Estimated by a model fitted to DFT

Within estimated HSE06 hybrid DFT, In on C's site next to interstitial C in 4H-SiC (P63mc) is found to have a binding energy (positive if they attract) (Fermi level at mid-gap) of 2.1 eV. Re on Hf's site next to a vacancy of Zr in HfZrO4 (Pc) (an ordered alloy) was studied in ML-predicted HSE06 hybrid DFT (remark: shallow levels aren't counted), where its transition level above valence band (-4/-5) equals 5.14 eV. Within estimated HSE06 hybrid DFT, Nb on Al's site next to interstitial K in θ-Al2O3 (C2/m) (remark: shallow levels aren't counted) is found to have a transition level above valence band (+2/+1) of 3.71 eV. Within ML-estimated r2SCAN meta-GGA, N migration by the interstitial mechanism in HfO2 (P21/c) (monoclinic, charge -1) is found to have a migration barrier of 1.91 eV.